# Output of a DFT surrogate (not first-principles results)

When CdScO5As (space group C2/c, No. 15) is calculated with ML-HSE06, the predicted band gap is 4.09 eV. We ran ML-HSE06 on Ni5AgSe8 (space group F-43m) and found that its predicted band gap is 0.00 eV. When Ac2SiO5 (space group I4/m, No. 87) is calculated with ML-HSE06, the predicted band gap is 5.55 eV. When InSc2RbTe3Se2 (space group I4/mcm, No. 140) is calculated with ML-DD-r2SCANH with spin-orbit coupling, the predicted band gap is 1.63 eV. When CsAlN4H8 (space group P4/n, No. 85) is calculated with ML-HSE06, the predicted band gap is 4.85 eV. When the francium manganese oxide FrMnO (space group Cmcm, No. 63) is calculated with ML-HSE06, the predicted band gap is 0.97 eV. We ran ML-G0W0 with spin-orbit coupling on InMgSbP8S13 (space group Fdd2, No. 43) and found that its predicted band gap is 2.93 eV. When Zr2TaAlGaSbO12 (space group C2/c) is calculated with ML-HSE06, the predicted band gap is 4.76 eV. When Ag2GeTe3 (space group P3m1, No. 156) is calculated with ML-HSE06, the predicted band gap is 0.00 eV. When the potassium thallium tin oxide K2Tl2SnO6 (space group C2/m, No. 12) is calculated with an ML model of an optimally tuned hybrid with spin-orbit coupling, the predicted band gap is 3.18 eV. When the potassium cadmium bromide K2CdBr4 (space group Pna2_1, No. 33) is calculated with ML-HSE06, the predicted band gap is 4.44 eV. We ran ML-HSE06 on CH3PH3InGe2Cl6 (space group P1, No. 1) and found that its predicted band gap is 3.54 eV.